Estimates, from a fitted model

For each compound: ML-estimated volume per atom [Å³ per atom]; ML-estimated enthalpy of formation [eV per atom]; ML-estimated bulk modulus B [GPa]; ML-estimated Debye temperature [K]; ML-estimated thermal conductivity [W m⁻¹ K⁻¹]
NaLiEuFe2F11 = 12.6 -3.10 57 367 2.29
Li7NdCSe2IO8 = 14.3 -2.06 46 327 1.27
DyGa2Ni (Cmcm) = 17.2 -0.68 100 326 20.5
YbFe2 = 16.2 -0.09 100 272 13.5
Mg6Ti6S17 = 18.9 -1.53 70 394 1.98
CuF3N10Na5 = 13.6 -0.67 29 345 2.07
Ba3(PS4)(PO4) = 21 -2.41 45 276 1.58
Ga1.94Al0.06O3 = 10.4 -2.30 190 563 8.9
hexagonal YbGe2 (P6_3/mmc) = 21 -0.61 68 262 14.0
Sb2H5Ba2SO6 = 15.0 -1.59 30 246 1.13
AlSiMo = 14.3 -0.44 180 591 13.5
CuH6C4S4O2 = 13.0 -0.21 12 249 2.00
YPSe = 21 -1.61 80 340 2.58
Eu5Ni6Pd11 = 16.7 -0.49 120 242 22.6
Ba2CaSO6 = 14.0 -2.81 110 434 2.66
TaH6Hf2Cu3O2 = 9.3 -0.82 130 358 10.2
La5Ce3Br = 36 -0.39 27 140 4.19
ScAgN2O7 (P21) = 12.7 -1.03 38 278 1.15
Gd4AlSiNO8 (P21/c) = 13.6 -3.46 140 426 2.00
SbPd2 = 16.9 -0.50 130 192 14.8
monoclinic Mn3Ba2P4H2O16 (P2_1/c) = 12.5 -2.59 63 397 1.66
YGe2Pt2 (I4/mmm) = 18.1 -0.89 140 199 15.7
Cs6Hf2Mn3Si9S28 = 26 -1.23 30 235 0.77
tetragonal Rb0.03Cs0.97CuF3 (I4/mcm) = 16.9 -2.38 32 231 1.23
Na0.94Li0.06CuO2 = 11.7 -1.17 56 389 6.3
Cs3MgBr4NO3 = 30 -1.62 15 135 0.57
BaTlI3O9 = 17.8 -0.95 29 190 0.73
Li2GaSb = 19.3 -0.49 37 287 4.11
Ga6Ni21Sb2 = 12.1 -0.26 160 369 14.9
Cr0.4Zr0.6N0.73 = 11.9 -1.37 200 546 10.0
Na4Fe3P4H18O24 = 9.4 -1.66 48 465 1.48
Na2Se4SO12 = 14.6 -1.29 27 274 1.17